formula  space group  system  method  remark  result
Ga2Te5  Cmc21  N on Te's site  ML-r2SCAN+rVV10 with HSE06 band edges  further charges may be stable  (0/−) charge transition level above the VBM 0.05 eV
cubic Cr₇WN₈  Fm3̄m  (100) surface plane  ML-RPBE  -  OH adsorption energy (RPBE) -0.51 eV
Hf3Rh5 on ZnS(001)  -  -  ML-r2SCAN with HSE06 band edges  this method failed a lab check  barrier height Φ_Bn 0.99 eV
film of orthorhombic PdF₄(010) on orthorhombic BaGeO₃(001)  -  -  ML-r2SCAN+rVV10  this method failed a lab check  work of separation per unit area 0.91 J/m2
trigonal Co₂ZnGe₂  P3̄m1  -  ML-DFT (r2SCAN)  -  bulk modulus B_0 151 GPa
monoclinic Ba₃GeS₄  Pm  -  ML-hybrid DFT (HSE06)  -  predicted band gap 1.79 eV
InSe monolayer/NbN(100) interface  -  -  ML-r2SCAN+rVV10 with HSE06 band edges  this method failed a lab check  barrier height Φ_Bn 0.27 eV
Nd3Ir2In4  P-6  -  ML-DFT (r2SCAN)  4f levels left out  predicted band gap 0.00 eV
BaCdSiS4  Ama2  Cd on Ba's site, in the growth that favours it most  ML-r2SCAN with HSE06 band edges  further charges may be stable  E_form (E_F at midgap) 0.62 eV
F-43m ZnSe(100) on P63/mmc BN(0001)  -  -  ML-r2SCAN+rVV10 with HSE06 band edges  -  valence band offset E_v(film) − E_v(substrate) 1.68 eV
orthorhombic HoRhAl₂  Cmcm  -  ML-DFT (r2SCAN)  4f levels left out  predicted band gap 0.00 eV
orthorhombic TiNb₅GeSb  Pmm2  -  ML-DFT (r2SCAN)  -  intraband plasma frequency 2.95 eV